Approximate values from a learned model for known or invented materials (not calculations):

- amorphous Al70Sn27Hf3 oxide: ML-r2SCAN meta-GGA (remark: a learned potential made the glass) static k value 11
- amorphous Si59Ta36B5 oxynitride with 45% N: ML-r2SCAN meta-GGA (remark: a learned potential made the glass) static k value 11
- a-ITZO (In:Sn:Zn = 53:24:23): ML-r2SCAN meta-GGA (remark: a learned potential made the glass) static k value 16
- amorphous Ir78K22 oxide: ML-r2SCAN meta-GGA (remark: a learned potential made the glass) static k value 13
- amorphous As19Ge18Se46Te17: ML-r2SCAN meta-GGA (remark: a learned potential made the glass) static k value 12
- amorphous Ba48Si27Sc25 oxynitride with 50% N: ML-r2SCAN meta-GGA (remark: a learned potential made the glass) static k value 17
- amorphous Ta58Nb42 oxide: ML-r2SCAN meta-GGA (remark: a learned potential made the glass) static k value 21
- amorphous Si82Mg18 oxynitride with 40% N: ML-r2SCAN meta-GGA (remark: a learned potential made the glass) static k value 6.9
- a-Te-Ge-Se (30 at.% Ge and 18 at.% Se, balance Te): ML-r2SCAN meta-GGA (remark: a learned potential made the glass) static k value 20
- amorphous Hf93La7 oxynitride with 77% N: ML-r2SCAN meta-GGA (remark: a learned potential made the glass) static k value 26
- amorphous hafnium titanium lutetium oxide (Hf0.49Ti0.27Lu0.24O1.88): ML-r2SCAN meta-GGA (remark: a learned potential made the glass) static k value 20
- amorphous Al41C23Y22P14 oxide: ML-r2SCAN meta-GGA (remark: a learned potential made the glass) static k value 8
- a-(Ti0.57Hf0.28Zr0.1Si0.05)O2: ML-r2SCAN meta-GGA (remark: a learned potential made the glass) static k value 23
- amorphous titanium strontium oxide (Ti0.67Sr0.33O1.67): ML-r2SCAN meta-GGA (remark: a learned potential made the glass) static k value 21
- a-SiB0.521N0.563 (density 2.407 g/cm³): ML-r2SCAN meta-GGA (remark: a learned potential made the glass) static k value 15
- amorphous silicon boron sodium aluminum oxide (Si0.43B0.25Na0.21Al0.11O1.505): ML-r2SCAN meta-GGA (remark: a learned potential made the glass) static k value 4.9
- amorphous Ag83Zn17 oxide: ML-r2SCAN meta-GGA (remark: a learned potential made the glass) static k value 17
- a-Fe-N (48 at.% N, balance Fe, density 2.627 g/cm³): ML-r2SCAN meta-GGA (remark: a learned potential made the glass) static k value 16
- amorphous Hf62Mo33Y5 oxide: ML-r2SCAN meta-GGA (remark: a learned potential made the glass) static k value 17
- amorphous hafnium niobium strontium oxide (Hf0.74Nb0.22Sr0.04O2.07): ML-r2SCAN meta-GGA (remark: a learned potential made the glass) static k value 20
- amorphous Hf39Al37La24 oxide: ML-r2SCAN meta-GGA (remark: a learned potential made the glass) static k value 17
- amorphous silicon boron zirconium oxide (Si0.61B0.22Zr0.17O1.89): ML-r2SCAN meta-GGA (remark: a learned potential made the glass) static k value 5.3
- a-B-Pb-O (cation ratio B:Pb = 81:19): ML-r2SCAN meta-GGA (remark: a learned potential made the glass) static k value 7.3
- a-Ti-Ge-Se (35 at.% Ge and 29 at.% Se, balance Ti): ML-r2SCAN meta-GGA (remark: a learned potential made the glass) static k value 21
- a-Y44.3La4.9O4.6N46.2: ML-r2SCAN meta-GGA (remark: a learned potential made the glass) static k value 21
- a-Si35.9Al4.4O22.1N37.6: ML-r2SCAN meta-GGA (remark: a learned potential made the glass) static k value 7.3
- a-S-Se-Sb-Te (30 at.% Se, 22 at.% Sb and 17 at.% Te, balance S): ML-r2SCAN meta-GGA (remark: a learned potential made the glass) static k value 22
- amorphous zinc bismuth tin oxide (Zn0.72Bi0.15Sn0.13O1.205): ML-r2SCAN meta-GGA (remark: a learned potential made the glass) static k value 16
- amorphous (ZnO)0.536(SnO2)0.346(Ga2O3)0.117: ML-r2SCAN meta-GGA (remark: a learned potential made the glass) static k value 14
- a-B0.639C0.361:H (39 at.% H, density 3.137 g/cm³): ML-r2SCAN meta-GGA (remark: a learned potential made the glass) static k value 10
- a-Zr24.7Sr6Ti4.6O64.7: ML-r2SCAN meta-GGA (remark: a learned potential made the glass) static k value 21
- amorphous Al54Zn46 oxide: ML-r2SCAN meta-GGA (remark: a learned potential made the glass) static k value 10